A fitted model's guesses (not simulated directly):

Calculations on GaAs0.5Sb0.5/In0.25Al0.75As0.875P0.125 on InP(001) with ML-HSE06 + SOC (remark: this method failed a lab check) yield a CBO (In0.25Al0.75As0.875P0.125 − GaAs0.5Sb0.5) of 0.3 eV.
Calculations on C19H16N2O2 in P-1 with ML-HSE06 with spin-orbit coupling yield a predicted electronic band gap of 3.3 eV.
With ML-r²SCAN+rVV10, we obtain for monolayer SnS2 on Ti2CCl2 an unrelaxed work of separation W_sep of 0.2 J m-2.
Calculations on HfBeO3 in R-3c, No. 167 with ML-r²SCAN (remark: without LO-TO splitting) yield a highest optical phonon frequency at Γ of 940 1/cm.
Calculations on the Ni3B/Si (111) interface with ML-r²SCAN yield an interface energy E_int of -0.1 J m-2.
Calculations on Sr0.5Ca0.5SnO3/LaAl0.25Sc0.75O3 on Ba0.5Pb0.5TiO3(001) with an ML model of a dielectric-dependent hybrid + SOC (remark: this method failed a lab check) yield a CBO (LaAl0.25Sc0.75O3 − Sr0.5Ca0.5SnO3) of 2.3 eV.
With ML-HSE, we obtain for the (001) face of Sn(HoF4)F in C2/c, No. 15 (from the bulk band edges) (remark: 4f levels left out) an IP of 7.1 eV.
With ML-r²SCAN+rVV10, we obtain for Cs4S2GaP in Amm2, No. 38 an effective mass of holes of 3.2 mₑ.
With ML-r²SCAN+rVV10, we obtain for the (110) face of Bi3AsSe3 in Pmm2, No. 25 a surface energy γ of 0.4 J m-2.
With ML-r²SCAN, we obtain for KSc3VInN6 in P6_3, No. 173 a bulk modulus of 123 GPa.
With ML-r²SCAN, we obtain for YTa63N64 in Fm-3m, No. 225 a ħω_p of 5.4 eV.
Calculations on a single niobium impurity atom in Ga in Im-3m, No. 229 with ML-r²SCAN yield a ΔH_sol (elemental solute reference) of -0.5 eV.
Calculations on F_i in Mg3BSb3 in P6_3/m, No. 176 with an ML model of the study of a defect (r²SCAN+rVV10, against HSE06's band edges) (remark: further charges may be stable) yield a formation energy of the defect with the Fermi level at mid-gap, under growth conditions that favour it of 1.2 eV.
With ML-r²SCAN+rVV10, we obtain for Cs2AlH5 in P4/mmm, No. 123 a modulus of elasticity in shear of 13 GPa.
Calculations on Mg_La in LaF3 in Pnma, No. 62 with an ML model of the study of a defect (r²SCAN, against HSE06's band edges, with one trapped carrier's self-interaction removed) (remark: further charges may be stable) yield a formation energy of the defect with the Fermi level at mid-gap, under growth conditions that favour it of -0.4 eV.
With ML-r²SCAN, we obtain for a-SiO2/a-HfO2 (oxide layer: 50% Nb + 50% P) (remark: a learned potential made the glass; this method failed a lab check; the HfO2 is largely crystalline) a threshold voltage shift of -0.38 V.
With ML-r²SCAN, we obtain for ScPd3 on AlAs(110) an interface energy E_int of 0.5 J m-2.
Calculations on CsVO(PO4) in P2_12_12_1, No. 19 with ML-r²SCAN+U yield a CBM effective mass of 26 mₑ.
Calculations on RbC4O2N2H3Se in C2/m, No. 12 with ML-r²SCAN (remark: without LO-TO splitting) yield a highest optical phonon frequency at Γ of 3427 1/cm.
Calculations on Al2Ga3Ag5Hg10Se20 in I4mm, No. 107 (at 300 K) with ML-r²SCAN+rVV10 yield a monoisotopic lattice thermal conductivity of 0.27 W/(m·K).
With ML-r²SCAN, we obtain for amorphous Y36Ta30Si25Al9 oxide (remark: a learned potential made the glass) an E_form of -3.3 eV per atom.
With ML-r²SCAN, we obtain for V2Bi3AsO12 in Cm a static dielectric constant κ of 36.
Calculations on VPt3 on α-Ga2O3(11-20) with ML-r²SCAN with HSE06 band edges (remark: this method failed a lab check) yield a Schottky barrier to the conduction band of 0.9 eV.
With ML-HSE, we obtain for BaCuTaSe4 in P2_1/m, No. 11 a predicted electronic band gap of 2.3 eV.